Crystal  Symmetry  Case  Theory  Remark  Result
monolayer BiOCl on CoSi2(111)  -  -  ML-r²SCAN+rVV10 with HSE06 band edges  this method failed a lab check  Schottky barrier Φ<sub>n</sub> 0.2 eV
La<sub>9</sub>Zn<sub>2</sub>Cu<sub>11</sub>Ni<sub>3</sub> intermetallic  Cm  -  ML-r²SCAN, from the Fermi surface  -  average Drude plasma frequency 2.5 eV
In<sub>0.5</sub>Al<sub>0.3125</sub>Ga<sub>0.1875</sub>As/In<sub>0.6875</sub>Ga<sub>0.3125</sub>As<sub>0.25</sub>P<sub>0.75</sub> heterostructure on a (001) InP substrate  -  -  ML-HSE06 + SOC  this method failed a lab check  valence-band edge of In<sub>0.5</sub>Al<sub>0.3125</sub>Ga<sub>0.1875</sub>As above that of In<sub>0.6875</sub>Ga<sub>0.3125</sub>As<sub>0.25</sub>P<sub>0.75</sub> 0.1 eV
sodium copper oxide (NaCu<sub>3</sub>O<sub>2</sub>)  Ibam  -  ML-r²SCAN  -  Tr(κ<sub>L</sub>)/3 of the isotopically pure material at 300 K (BTE, r2SCAN functional) 4 W/mK
CaRhIr<sub>2</sub> intermetallic  R-3m  -  ML-r²SCAN  -  unscreened plasma frequency 3.7 eV
copper titanium selenide (Cu<sub>2</sub>TiSe<sub>3</sub>)  C2/m  substitutional I on the Se site  ML-HSE06  further charges may be stable  (0/+) thermodynamic transition level above the valence band edge 0.7 eV
Si10H7F3N2O2  P21  -  ML-r²SCAN+rVV10  -  m<sub>e</sub>* 2.0 m₀
VAs<sub>2</sub>O<sub>5</sub>  Pnma  -  ML-r²SCAN+U and PBEsol+U  -  static dielectric constant ε<sub>0</sub> 7
amorphous Tb0.9Ta0.1O1.37P0.15 on GaN  -  -  ML-r²SCAN with hybrid band edges  a learned potential made the glass; this method failed a lab check; 4f levels left out  CBO (Tb<sub>0.9</sub>Ta<sub>0.1</sub>O<sub>1.37</sub>P<sub>0.15</sub> relative to GaN) 1.6 eV
Ba<sub>7</sub>CaB<sub>24</sub>Ir<sub>40</sub>  C2/c  -  ML-r²SCAN  -  shear modulus G 96 GPa
TaRu3  P-6m2  (20-21) surface  ML-r²SCAN  -  surface formation energy 2.7 J m⁻²
Zn2HfO4  C2/m  interstitial H  an ML model of the study of a defect (r²SCAN, against HSE06's band edges)  further charges may be stable  ΔE<sub>f</sub> of the defect at midgap under optimal growth conditions for its formation 0.3 eV
Ga<sub>6</sub>TcOs<sub>4</sub>Pt<sub>8</sub> intermetallic  P6<sub>3</sub>/mmc  -  ML-r²SCAN  -  bulk modulus K 243 GPa
CoPt5  Cmmm  (131) surface  ML-RPBE  -  RPBE adsorption energy of H -0.3 eV
Zn4Rh7Si6  Im-3m  -  ML-r²SCAN  -  intrinsic resistivity at 300 K 43 μΩ-cm
gadolinium tin oxide (Gd<sub>2</sub>SnO)  C2/c  (100) surface  ML-r²SCAN  -  vacuum work function 3.2 eV
AgBS<sub>2</sub>  C2/c  -  ML-r²SCAN+rVV10  -  m<sub>e</sub>* 0.7 m₀
Rb<sub>2</sub>HgO<sub>2</sub>(110) [I4/mmm]/gallium oxide (100) [C2/m] stack  -  -  ML-r²SCAN+rVV10 with HSE06 band edges  -  valence-band edge of Rb<sub>2</sub>HgO<sub>2</sub> above that of Ga<sub>2</sub>O<sub>3</sub> 1.0 eV
ordered Sn<sub>0.5</sub>Ge<sub>0.5</sub> (10-1)  P2<sub>1</sub>/m  -  ML-r²SCAN  -  vacuum work function 4.5 eV
lanthanum copper sulfide (LaCuS<sub>2</sub>)  P2/m  -  ML-r²SCAN  -  m<sub>e</sub>* 0.6 m₀
P63mc Ru7B3(0001) on P42/mnm MnF2(101)  -  -  ML-r²SCAN+rVV10 with HSE06 band edges  this method failed a lab check  Schottky barrier Φ<sub>n</sub> 2.6 eV
platinum titanium oxide (PtTi<sub>11</sub>O<sub>24</sub>)  Cm  -  ML-r²SCAN  -  static dielectric constant ε<sub>0</sub> 55
hafnium chromium tungsten oxide (Hf<sub>2</sub>CrW<sub>3</sub>O<sub>15</sub>)  P312  -  ML-r²SCAN+U  -  m<sub>e</sub>* 5 m₀
AlAs0.0625P0.9375/In0.375Al0.625P on Al0.25Ga0.75As(001)  -  -  ML-HSE06 + SOC  this method failed a lab check  valence-band edge of AlAs<sub>0.0625</sub>P<sub>0.9375</sub> above that of In<sub>0.375</sub>Al<sub>0.625</sub>P -0.1 eV